Output of a DFT surrogate for possibly hypothetical materials.

When cubic titanium nitride (100) grown on hexagonal cadmium sulfide (10-10) is calculated with ML-r²SCAN+rVV10, the interface dipole potential step ΔV is -1.82 eV.
When DyAl2PBr6 [P3] is calculated with ML-r²SCAN+SOC (remark: 4f levels left out), the bandgap (r2SCAN, SOC included) is 3.01 eV.
We ran ML-r²SCAN on GaZr36O18 [P-3m1] and found that its atomization energy per atom is 6.66 eV atom⁻¹.
When Ni3OsO6 [R-3] is calculated with ML-r²SCAN, the magnitude of the spin polarisation of the Fermi-level density of states is 86.6 %.
We ran ML-r²SCAN on TePd2Pt4Se [P212121] and found that its E is 82 GPa.
When Ca2MgCdS4 [R32] is calculated with ML-r²SCAN+SOC, the conduction-band spin-splitting coefficient α is 0.0643 eV Å.
When Y6Au2SiS14 [P3] is calculated with ML-HSE, the Δn is 0.028.
We ran ML-r²SCAN+rVV10 on Ba3PbUS6 [R-3c] and found that its me* (∥ ab) is 17.7 m_0.
We ran ML-r²SCAN+SOC on Rb2SnCl4 [Pnma] and found that its spin splitting of the valence band is 0.00 meV.
When Ni5Pt2Cu [I4/mmm] is calculated with ML-r²SCAN, the smallest principal plasma frequency is 5.41 eV.
When BaNdCuTe3 [Cmcm] is calculated with ML-r²SCAN (remark: 4f levels left out), the predicted band-gap deformation potential dE_g/d ln V is 1.72 eV.
When Na2Mg2Cd3GeS8 [C2] is calculated with ML-r²SCAN, the E is 39.3 GPa.
When La5Sb2Te [I4/mcm] is calculated with ML-r²SCAN, the maximum Drude plasma frequency is 2.42 eV.
We ran ML-r²SCAN+rVV10 on Y3AlC2Br2F2 [P-1] and found that its splitting of the top two valence bands is 0.094 eV.
When Cr4GaSi [P-421m] is calculated with ML-r²SCAN, the DOS(EF) is 0.462 per eV per atom.
When CaZrRuMg2 [I-4m2] is calculated with ML-r²SCAN, the transverse contraction ratio is 0.316.